Surrogate-model predictions

Fm-3m CoSi2(110) on R-3m RbPrSe2(10-14) by surrogate r2SCAN+rVV10 (remark: this method failed a lab check: work of separation) => work of separation 0.88 J m⁻²
Be(10-11) on CuBSe₂(103) by surrogate r2SCAN+rVV10 (remark: this method failed a lab check: work of separation) => work of separation 1.12 J m⁻²
P-3m1 Ti2O(0001) on P63/mmc MgMoN2(10-10) by surrogate r2SCAN+rVV10 (remark: this method failed a lab check: work of separation) => work of separation 2.82 J m⁻²
TiN(001) on top of WO₃(010) by surrogate r2SCAN+rVV10 (remark: this method failed a lab check: a work of adhesion's change between two substrates) => work of separation 1.24 J m⁻²
Sr₂NBr(10-14) on Mg₂Si(111) by surrogate r2SCAN+rVV10 => work of separation 0.94 J m⁻²
CoAl(110) on top of LaGaO₃(100) by surrogate r2SCAN+rVV10 (remark: this method failed a lab check: a work of adhesion's change between two substrates) => work of separation 1.67 J m⁻²
V₃B₄(001) on SrS₂(112) by surrogate r2SCAN+rVV10 (remark: this method failed a lab check: work of separation) => work of separation 3.06 J m⁻²
AgCuS(100) on Rb₂Se₃(110) by surrogate r2SCAN+rVV10 => work of separation 0.57 J m⁻²
PtSb(10-10) on Mo₃Al₂C(110) by surrogate r2SCAN+rVV10 => work of separation 2.49 J m⁻²
V(110) on top of V₂C(111) by surrogate r2SCAN+rVV10 (remark: this method has passed no lab check, and failed one on pairs that react) => work of separation 4.82 J m⁻²
Pm-3m YZn(100) on I4/mmm Pt2Si(100) by surrogate r2SCAN+rVV10 => work of separation 3.61 J m⁻²
NiMnSb(110) on Nb₂Se(100) by surrogate r2SCAN+rVV10 => work of separation 1.84 J m⁻²
TbZn(110) on AlAsO₄(01-12) by surrogate r2SCAN+rVV10 (remark: this method failed a lab check: work of separation) => work of separation 2.56 J m⁻²
Ir₃Si₄(100) on Sr₃V₂O₈(01-12) by surrogate r2SCAN+rVV10 (remark: this method failed a lab check: work of separation) => work of separation 1.52 J m⁻²
V(110) on CsPbF₃(110) by surrogate r2SCAN+rVV10 (remark: this method failed a lab check: work of separation) => work of separation 1.21 J m⁻²
YPt₃(111) on SrMg₂As₂(0001) by surrogate r2SCAN+rVV10 (remark: this method failed a lab check: work of separation) => work of separation 1.67 J m⁻²
FeNi₃(100) on Ti₃B₄(001) by surrogate r2SCAN+rVV10 => work of separation 4.29 J m⁻²
V(110) on top of B-ended MoB₂(0001) by surrogate r2SCAN+rVV10 (remark: this method has passed no lab check, and failed one on pairs that react) => work of separation 6.09 J m⁻²
NbIr₃(100) on LaSe(100) by surrogate r2SCAN+rVV10 => work of separation 2.81 J m⁻²
Au(110) on Co₂B(211) by surrogate r2SCAN+rVV10 => work of separation 3 J m⁻²
bcc W(110) on Lu(10-11) by surrogate r2SCAN+rVV10 => work of separation 4.02 J m⁻²
MgPd(110) on GaAs(110) by surrogate r2SCAN+rVV10 (remark: this method failed a lab check: work of separation) => work of separation 1.59 J m⁻²
Fm-3m HfC(100) on P63/mmc TlInS2(0001) by surrogate r2SCAN+rVV10 (remark: this method failed a lab check: work of separation) => work of separation 0.45 J m⁻²
SrNbO₃(010) on bcc W(100) by surrogate r2SCAN+rVV10 => work of separation 3.19 J m⁻²
NdZn(111) on CoSn₂(110) by surrogate r2SCAN+rVV10 => work of separation 2.83 J m⁻²
P63/mmc Cd(0001) on Pm-3m ErMg(110) by surrogate r2SCAN+rVV10 => work of separation 1.79 J m⁻²
HoTl(110) on BaWO₄(112) by surrogate r2SCAN+rVV10 (remark: this method failed a lab check: work of separation) => work of separation 1.06 J m⁻²
LaTaO₄(001) on FeAs₂(010) by surrogate r2SCAN+rVV10 => work of separation 0.49 J m⁻²
Fm-3m CoSi2(111) on P42/mnm TaO2(110) by surrogate r2SCAN+rVV10 => work of separation 1.54 J m⁻²
Rh(100) on Rb₃AuO(110) by surrogate r2SCAN+rVV10 (remark: this method failed a lab check: work of separation) => work of separation 0.6 J m⁻²
Fm-3m Pt(100) on Pm-3m LaPb3(110) by surrogate r2SCAN+rVV10 => work of separation 3.42 J m⁻²
Ti₂N(110) on BaSe₃(100) by surrogate r2SCAN+rVV10 (remark: this method failed a lab check: work of separation) => work of separation 4.38 J m⁻²